Machine-learning estimates for materials that may not exist

crystal; space group; case; functional; result
InIrAl5; P4/mmm; (001) surface; ML-RPBE; RPBE-calculated adsorption energy E_ads for CH3 0.70 eV
Zr2CuN(130) surface; #63; -; ML-r2SCAN; *NH3 adsorption energy ΔE from r2SCAN -1.10 eV